According to ML-r²SCAN, scandium dissolved at low concentration in Bi (elemental bismuth) in P63/mmc, hexagonal has a heat of solution with respect to the pure elemental solute of -0.43 eV.

According to ML-HSE06+SOC, the Ge0.84375Si0.15625/MgS heterojunction, strained to Si0.5Ge0.5 (001) (remark: this method failed a lab check) has a conduction band discontinuity ΔE_c (positive if higher in MgS) of 0.38 eV.

At the ML-r2SCAN+rVV10, quasi-harmonic to first order level, BeZr2GeTe in P-6m2, hexagonal shows an average linear CTE at 300 K (r2SCAN) of 8.5 10⁻⁶/K.

At the ML-r2SCAN+rVV10 with HSE06 band edges level, Zn on the Cu site in AlGaCu2Te4 in I-4, tetragonal (at the chemical potential limit most favorable to the defect) (remark: further charges may be stable) shows a formation energy for E_F in the middle of the band gap of 0.64 eV.

At the ML model of the study of adsorption in HSE06+D4 (starting from r2SCAN's structures) level, a Cu3W(001) slab in Pmmn, orthorhombic shows an E_ads(O) from HSE06+D4 of -0.38 eV.

According to ML-HSE, a TeRuAu2Cl2O10(01-18) slab in R3c, rhombohedral (from the bulk band edges) has an E_vac − E_VBM of 6.92 eV.

According to ML-r2SCAN with HSE06 band edges, a C self-interstitial in Ba5C2N6 in P212121, orthorhombic (remark: further charges may be stable) has a transition level ε(+/0) measured from the VBM of 1.59 eV.

At the ML-r2SCAN+rVV10 with HSE06 band edges level, Li2O (111) deposited on Ge (110) shows a valence band discontinuity ΔE_v (positive if higher in Li2O) of -1.41 eV.

At the ML-r²SCAN level, amorphous Zn53Al29Sb18 oxide (remark: a learned potential made the glass) shows a static k value of 12.1.

At the ML-r²SCAN level, amorphous Ga82Ti18 oxynitride with 17% N (remark: a learned potential made the glass) shows an estimated E_g including tail states of 2.63 eV.

According to ML-r²SCAN, Au5Ti3Sr in Pm-3n, cubic has an estimated band gap of 0.00 eV.

According to ML-r2SCAN with HSE06's shift, a-Ge42As40Te18 (at.%) (remark: a learned potential made the glass; this method failed a lab check) has an estimated optical band gap (Tauc) of 0.39 eV.

At the ML model of a learned potential level, a-Si0.71La0.29O1.28N0.38 shows a mass density of 3.83 g cm⁻³.

According to ML-r2SCAN+rVV10, Tl8TeSe3S8 in P21/m, monoclinic has an electron effective mass of 0.39 mₑ.

According to ML-HSE, Ni9O14 in P-1 has an estimated band gap of 1.78 eV.

At the ML-r2SCAN+rVV10 level, a-(WO3)0.465(SnO2)0.454(Li2O)0.081 (remark: a learned potential made the glass) shows a mass density of 6.04 g cm⁻³.